Values estimated by a neural network for possibly hypothetical materials (not first-principles results)

- a-Te₅₀As₂₉Se₂₁: ML-r2SCAN with HSE06's shift (remark: a learned potential made the glass; this method failed a lab check) estimated Tauc gap 0.8 eV
- Na2Al4O7 [P-3]: ML-r2SCAN meta-GGA E_form -3.0 eV/atom
- In2Ga4O9 [C2/m]: ML-r2SCAN and r2SCAN+rVV10 low-frequency dielectric constant 11
- VCdTe2 [P-1]: ML-r2SCAN and r2SCAN+rVV10 optical dielectric constant 14
- a-Si₀.₇₉Y₀.₁₄Ta₀.₀₇OxNy (N/(N+O) = 0.21): an ML model of a learned potential mass density 3.2 g/cm³
- cubic TiMnPtGa [F4̄3m]: ML-r2SCAN meta-GGA E_form -0.6 eV/atom
- amorphous Ge24Te43Se33: ML-r2SCAN with HSE06's shift (remark: a learned potential made the glass; this method failed a lab check) estimated Tauc gap 0.9 eV
- monoclinic ZrTe₃(001)/monoclinic YNbO₄(010) junction: ML-r2SCAN+rVV10 (remark: this method failed a lab check) work of separation per unit area 0.3 J/m^2
- cubic titanium aluminide [Pm3̄m], neutral point defect V(Al), Al-rich chemical potentials: ML-r2SCAN meta-GGA E_f 2.2 eV
- monoclinic CeSm₂CuAgS₆ [Cm]: ML-HSE06 hybrid DFT (remark: 4f levels left out) estimated band gap 1.2 eV
- K2PbIn2O6 [Cmcm]: ML-HSE06 hybrid DFT estimated band gap 3.0 eV
- bcc vanadium, dilute Hf impurity: ML-r2SCAN meta-GGA solution energy E_sol (elemental solute reference) 0.9 eV